Rough figures, taken from calculations and perturbed at random.

Turning to Zn_Ge or Zn_Si at the Si0.5Ge0.5/Si(111) interface (1.95×10¹⁴ per cm²) (remark: the alloy is an ordered stand-in), the approximate DFT-HSE06 segregation energy (from the interior of Si) amounts to -0.59 eV.
This section concerns Sc_Al or Sc_Ga at the Al0.25Ga0.75As/GaAs(001) interface (1.56×10¹⁴ per cm²), whose segregation energy (from the interior of GaAs) in approximate DFT-HSE06 is about 0.0 eV.
Using approximate DFT-HSE06, we find that the segregation energy (from the interior of Si0.25Ge0.75) for C in place of Ge or Si at the interface of Ge on Si0.25Ge0.75(001) (1.59×10¹⁴ per cm²) (remark: the alloy is an ordered stand-in) is -0.01 eV.
For the segregation energy (from the interior of GaSb) of P substituting for Sb at the InAs/GaSb(001) heterointerface (1.33×10¹⁴ per cm²), approximate DFT-r2SCAN yields -0.1 eV.
With exchange and correlation described by approximate DFT-r2SCAN, the segregation energy (from the interior of In0.5Ga0.5As) for Sc_Ga or Sc_In at the In0.5Ga0.5As/InP(001) interface (0.72×10¹⁴ per cm²) is -0.14 eV.
Approximate DFT-r2SCAN segregation energy (from the interior of AlAs) for In in place of Al or Ga at the interface of AlAs on GaAs(001) (1.56×10¹⁴ per cm²): -0.02 eV.
Here the segregation energy (from the interior of Si0.25Ge0.75) for Cu_i at the Ge/Si0.25Ge0.75(001) heterointerface (1.59×10¹⁴ per cm²) (remark: another sort of site lies lower; the alloy is an ordered stand-in) is given by approximate DFT-HSE06 as about 0.1 eV.
The entry for In in place of Ge or Si at the interface of Si on Si0.75Ge0.25(001) (1.66×10¹⁴ per cm²) (remark: the alloy is an ordered stand-in) records the approximate DFT-r2SCAN segregation energy (from the interior of Si0.75Ge0.25) as -0.01 eV.
Note that the approximate DFT-r2SCAN segregation energy (from the interior of Si) for Be in place of Ge or Si at the interface of Ge on Si(110) (0.8×10¹⁴ per cm²) is about -1.21 eV.
Method: approximate DFT-HSE06; property: segregation energy (from the interior of Si0.5Ge0.5); structure: F as an interstitial at the interface of Si0.5Ge0.5 on Si(111) (1.95×10¹⁴ per cm²) (remark: the alloy is an ordered stand-in); value: 0.0 eV.
Approximate DFT-r2SCAN | Sb_Ge or Sb_Si at the Si0.5Ge0.5/Si(111) interface (0.65×10¹⁴ per cm²) (remark: the alloy is an ordered stand-in) | segregation energy (from the interior of Si0.5Ge0.5) | 0.0 eV
The approximate DFT-r2SCAN value of the segregation energy (from the interior of Ge) for substitutional Se on the Ge site at the GaAs/Ge(001) interface (1.55×10¹⁴ per cm²) is about -0.32 eV.
In the approximate DFT-r2SCAN description of Ga in place of Ge or Si at the interface of Si0.75Ge0.25 on Si(110) (1.19×10¹⁴ per cm²) (remark: the alloy is an ordered stand-in), the segregation energy (from the interior of Si0.75Ge0.25) is 0.07 eV.
Within approximate DFT-r2SCAN, the segregation energy (from the interior of Al0.25Ga0.75N) for Mg_Al or Mg_Ga at the Al0.25Ga0.75N/GaN(0001) interface (2.85×10¹⁴ per cm²) comes to about -0.1 eV.
For the segregation energy (from the interior of In0.5Ga0.5P) for Bi in place of P at the interface of In0.5Al0.5P on In0.5Ga0.5P(001) (0.78×10¹⁴ per cm²), the approximate DFT-r2SCAN value is -0.01 eV.
The table lists the approximate DFT-r2SCAN segregation energy (from the interior of GaN) for O in place of N at the interface of AlN on GaN(0001) (0.71×10¹⁴ per cm²) as about 0.26 eV.
Entry for Br as an interstitial at the interface of Ge on Si0.25Ge0.75(001) (0.79×10¹⁴ per cm²) (remark: the alloy is an ordered stand-in): approximate DFT-r2SCAN segregation energy (from the interior of Ge) = 0.05 eV.
With exchange and correlation described by approximate DFT-r2SCAN, the segregation energy (from the interior of Ge) for Cu_i at the Ge/Si0.25Ge0.75(001) heterointerface (1.59×10¹⁴ per cm²) (remark: another sort of site lies lower; the alloy is an ordered stand-in) is about -0.2 eV.
